Crystal, Theory, Interface dipole [eV]
BiTi8O7 (010) [Cmmm] deposited on Cu3TaSe4 (110) [P-43m], ML-r²SCAN+rVV10, -0.78
PdS2 (001) [Pbca] deposited on BaTiO3 (010) [Amm2], ML-r²SCAN+rVV10, 0.15
Sn (110) [I41/amd] deposited on NaAlF4 (010) [Cmcm], ML-r²SCAN+rVV10, 0.42
LiBr (110) [Fm-3m] deposited on BaSnO3 (110) [Pm-3m], ML-r²SCAN+rVV10, 0.19
Fe2B (101) [I4/mcm] deposited on Mg3NF3 (100) [Pm-3m], ML-r²SCAN+rVV10, 1.38
PtSi (011) [Pnma] deposited on Bi2S3 (100) [Pnma], ML-r²SCAN+rVV10, 0.69
XeF4 (10-2) [P21/c] deposited on Ba3V2O8 (01-12) [R-3m], ML-r²SCAN+rVV10, 1.37
"Ho2O2Se (01-11) [P-3m1] deposited on AuBr (001) [P42/ncm], fit 2", ML-r²SCAN+rVV10, 0.18
"BaTi2O5 (001) [C2] deposited on ZnF2 (110) [P42/mnm], fit 2", ML-r²SCAN+rVV10, -1.27
Pd4Se (001) [P-421c] deposited on Ag2GeS3 (100) [Cmc21], ML-r²SCAN+rVV10, -0.36
Cu3Sn (001) [Pmmn] deposited on SnO2 (100) [P42/mnm], ML-r²SCAN+rVV10, -1.56
P-4m2 InGaSb2(112) [zincblende (110)] on R-3m RbTmS2(10-14), ML-r²SCAN+rVV10, 1.13
"Fdd2 Au2O3(010) on Pm-3m BaSnO3(110), fit 2", ML-r²SCAN+rVV10, 0.75
K2PtCl4 (001) [P4/mmm] deposited on BeS (110) [F-43m], ML-r²SCAN+rVV10, -0.38
P63/mmc Ti(0001) on P42/mnm SnO2(110), ML-r²SCAN+rVV10, -1.15
C2/m Ni3Sn4(20-1) on Fm-3m GeTe(100), ML-r²SCAN+rVV10, -0.06